Estimated by a model fitted to DFT

At the ML-estimated DFT-r2SCAN level, Y migration by the interstitial mechanism in BN [F-43m] (zinc-blende, charge +3) shows a migration barrier of 2.6 eV.